Surrogate-model predictions

crystal; symmetry; system; functional; remark; result
crystalline InGaZnO4, with Ga and Zn ordered in rows; -; Ba on the Ga site next to Sn on the Ga site; ML-HSE06; shallow levels aren't counted; +1/0 thermodynamic level (from VBM) 0.87 eV
zircon, ZrSiO4; -; complex of iodine substituting for oxygen and a hydrogen atom at an interstitial site; estimated HSE06; shallow levels aren't counted; ε(+2/0) above the valence band maximum 4.14 eV
diamond; -; La on C's site next to Pd on C's site; ML-HSE06; shallow levels aren't counted; energy of the +2/+1 transition above the valence band top 0.26 eV
cuprite Cu2O; -; single K atom replacing Cu paired with F at an interstitial site at nearest-neighbour distance; ML-HSE06; shallow levels aren't counted; 0/-1 thermodynamic level (from VBM) 0.28 eV
bixbyite Y2O3; -; first-neighbour pair formed by substitutional N on the O site and Na substituting for Y; estimated HSE06; shallow levels aren't counted; +4/+3 ionization level above the VBM 0.41 eV
wurtzite GaN; P63mc; Ge on Ga's site next to Mn on Ga's site; ML-estimated HSE06; shallow levels aren't counted; transition level for +1/0 relative to the VBM 1.17 eV
bulk 2H-MoS2; -; Al_Mo substitution paired with a vacant molybdenum site; ML-HSE06; shallow levels aren't counted; energy of the -2/-3 transition above the valence band top 0.83 eV
cubic GaAs; -; first-neighbour pair formed by the Zr-on-Ga substitution and the Ga_i defect; ML-predicted HSE06; shallow levels aren't counted; transition level above valence band (+2/+1) 1.12 eV
hexagonal La2O3; -; niobium in place of one lanthanum atom beside substitutional indium on the lanthanum sublattice; ML-estimated HSE06; shallow levels aren't counted; thermodynamic +2/+1 level above the valence band 3.74 eV
alpha-quartz SiO2; P3221; interstitial Li atom adjacent to P occupying one Si site; ML-estimated HSE06; shallow levels aren't counted; 0/-2 charge-state transition energy above the VBM 7.59 eV
monoclinic Ga2O3; -; complex of Cu substituting for Ga and Te substituting for O; ML-estimated HSE06; shallow levels aren't counted; thermodynamic charge transition level (+5/+4) from the valence band 0.61 eV
alpha-BeO; -; F on O's site next to N on O's site; surrogate HSE06; shallow levels aren't counted; transition level above valence band (+1/0) 1.97 eV
4H-SiC; -; As_Si-Mg_Si pair; ML-HSE06; shallow levels aren't counted; transition level above valence band (+1/0) 0.31 eV
monoclinic HfO2; P21/c; complex of N replacing an O atom and a Cr_i interstitial; estimated HSE06; shallow levels aren't counted; transition level for +8/+7 relative to the VBM 0.35 eV
wurtzite AlN; P63mc; complex of the C interstitial and one Ba atom in place of a host Al atom at nearest-neighbour separation; ML-predicted HSE06; shallow levels aren't counted; transition level above valence band (+4/+3) 0.08 eV
monoclinic ZrO2; -; nearest-neighbour configuration of W on the Zr sublattice and one Na atom in an interstitial position; estimated HSE06; shallow levels aren't counted; ε(+1/0) referenced to the valence band edge 4.51 eV